Estimates, from a fitted model

For each compound: ML-estimated volume per atom [Å³]; ML-estimated Debye temperature [kelvin]; ML-estimated linear coefficient of thermal expansion [10⁻⁶ K⁻¹]; ML-estimated bulk modulus K [GPa]; ML-estimated total thermal conductivity [W/(m K)]
B2NbNi: 9.72, 736, 7.6, 271, 36.2
Bi0.99Sb0.01H12O3S3N6Cl3: 12.75, 228, 27, 15.4, 1.06
BaCa2O4Rb2: 20.0, 303, 16, 55, 1.24
BrHO18P7Rb: 13.97, 362, 22, 34.5, 1.71
Ba(OH)F: 14.86, 261, 18, 44.8, 2.34
BeP2S6: 23.1, 232, 16, 14.6, 4.49
B5H4OF2: 10.39, 312, 29, 12.0, 2.68
NiHOF: 9.08, 469, 16, 68, 5.8